# A fitted model's guesses for materials that may not exist

At the ML-r2SCAN and HSE06 level, BaGeMoO6 in P4_2nm shows an elastic constant (C13) of 82 GPa.

At the ML-r2SCAN+rVV10 level, La2ScS2 in P4/mbm shows an elastic constant (C13) of 54 GPa.

According to ML-r²SCAN, Ag2Ir2RhF11 in P1 has an elastic constant (C13) of 31 GPa.

At the ML-r²SCAN level, Li3Mg9Al3In2Te18Se2 in P2_1 shows an elastic constant (C13) of 20 GPa.

According to ML-r²SCAN, Cr4Fe2CuAu2 in I4_1/a has an elastic constant (C13) of 92 GPa.

At the ML-r²SCAN level, RuZn in P4/mmm shows an elastic constant (C13) of 174 GPa.

According to ML-r²SCAN, Hf3MoP4 in Pm has an elastic constant (C13) of 107 GPa.

At the ML-r2SCAN+U level, Cd5Ho8Mn4O21 in I4/m shows an elastic constant (C13) of 102 GPa.

According to ML-r²SCAN, MgIn6Ga2 in Immm has an elastic constant (C13) of 39 GPa.

According to ML-r²SCAN, BaCoAs4Rh2 in Pmc2_1 has an elastic constant (C13) of 63 GPa.

According to ML-r²SCAN, Mg2IrIn3 in P3m1 has an elastic constant (C13) of 47 GPa.

According to ML-r²SCAN, LaAcCu4 in C2/m has an elastic constant (C13) of 50 GPa.

According to ML-r2SCAN+rVV10, Ba2NaSn2Bi3O in Pnma has an elastic constant (C13) of 19 GPa.

According to ML-r²SCAN, Ba3Ta9Ni6Sn2 in Immm has an elastic constant (C13) of 40 GPa.

According to ML-r²SCAN, Ca2Y2Si2O in I4/mmm has an elastic constant (C13) of 33 GPa.

According to ML-r²SCAN, SrCa2CdF8 in P-1 has an elastic constant (C13) of 57 GPa.